Estimates from a network trained on simulations (not calculations).

[ML-DFT (r2SCAN)] tetragonal Pd₂PtSn (P4/mmm, tetragonal): elastic constant (C66) = 80.6 GPa
[ML-DFT (r2SCAN)] tetragonal La₂MnCo₃Ga₄ (P4̄m2, tetragonal): lowest plasma frequency = 1.43 eV
[ML-DFT (r2SCAN)] orthorhombic CrGaS₃ (100) (Pnma, orthorhombic), from the bulk band edges: electron affinity = 4.66 eV
[ML-DFT (r2SCAN)] Ni2PdO4 (I4/mmm): hole density of states mass = 3.61 m_e
[ML-r2SCAN + SOC] Na2MgPt2O6 (C2/m): valence spin splitting = 0.00 meV
[ML-DFT (r2SCAN)] triclinic Al₅FeO₉ (P1, triclinic): largest atomic moment = 3.86 μB
[ML-r2SCAN+rVV10 shifted to the HSE06 gap] orthorhombic ZnAl₄S₇ (Pmn2₁, orthorhombic): refractive index at 589 nm = 2.17
[ML-DFT (r2SCAN)] orthorhombic YMn₂NGe (Cmcm, orthorhombic): interband ε2 (5 eV) = 7.86
[ML-r2SCAN+rVV10 and r2SCAN] tetragonal arsenic(V) fluoride (AsF₅) (I4/m, tetragonal): electron polaron mass = 2.35 m_e
[ML-r2SCAN+rVV10 with HSE06 band edges] Fm-3m NiSi2(110) on 4H SiC(0001)A (remark: this method failed a lab check): hole barrier = 1.72 eV
[ML-DFT (r2SCAN)] tetragonal Ti₄Fe₃Ir (I4̄m2, tetragonal): least unscreened plasma energy over polarisations = 3.65 eV
[ML-r2SCAN+U shifted to the HSE06 gap] BeTi11O20 (P-1): efficiency of an ideal solar cell 0.5 μm thick by direct absorption = 29.1 %
[ML-r2SCAN+rVV10] orthorhombic SnO₃ (Aea2, orthorhombic): cohesive energy = 4.17 eV/atom
[ML-DFT (r2SCAN)] orthorhombic ordered Ta₀.₅Nb₀.₅Ni₃ (Pmm2, orthorhombic): cohesive energy = 5.57 eV/atom
[ML-DFT (r2SCAN)] tetragonal Zr₃Sc₁₂AlInCu₇ (P4/mmm, tetragonal): interband ε2 (0.5 eV) = 81
[ML-r2SCAN+U] monoclinic TlMoAsO₄ (C2/c, monoclinic): formation energy with spin-orbit coupling = -1.57 eV/atom